Estimates, from a fitted model

compound | ML-estimated band gap [electronvolts]
Mg0.8Mn0.2GeN2 | 3.24
Se₄OsCl₄ | 1.53
Na₀.₉Cu₀.₁SmP₂S₆ | 2.36
Re₃Br₈ (rhenium bromide) | 1.65
K4MgP2 | 1.40
Na₀.₃Tl₀.₇SbP₂S₆ | 2.32
RbHgSb0.92As0.08Se3 | 1.68
K2Mg2C6S6Br6O3 | 3.50
Ba₁.₅Ni₀.₅MnSe₃ (barium nickel manganese selenide) (No. 62) | 1.23
Cu₀.₅₃Co₂.₄₇O₄ (copper cobalt oxide) (No. 227) | 0.96
Sb₁.₈₈In₀.₁₂Se₃ | 1.06
Mg₃AsN₀.₉₉B₀.₀₁ | 1.38
As4O3 | 2.63
Ca2InSbO6 | 4.03
Ga₄SiC₄ | 2.01
GdAl₃Fe₄O₁₂ (gadolinium aluminum iron oxide) | 2.21
Si0.0756Pb0.0084Ge0.891Sn0.025 | 0.59
Li4BaAs2 | 1.51
Mn₂Ag₆S₅ (manganese silver sulfide) | 1.38
BaNaBi₂NO₆ | 2.59
Ag₀.₀₉Cu₀.₀₆Bi₂S₃ (silver copper bismuth sulfide) | 1.03
Al₃.₉₄Tl₀.₀₆C₃ (aluminum thallium carbide) | 2.21
In₀.₄Ga₀.₆NO₀.₀₅ | 2.10
MgSnAs₂ (magnesium tin arsenide) (No. 122) | 1.12
Pb₀.₅₃Sn₀.₄₇S (lead tin sulfide) | 1.13
Co₀.₉Pt₀.₁Cl₂ (cobalt platinum chloride) | 3.30
Mg0.3Al1.7O3 | 7.81
FeLuO₂Br | 2.63
Rb₁.₈₅K₀.₁₅VAgS₄ (No. 70) | 1.82
MgAlSiH | 0.89
Mo₀.₉₂W₀.₀₈S₂ (molybdenum tungsten sulfide) | 1.92
C0.85S14Ti0.15 | 2.63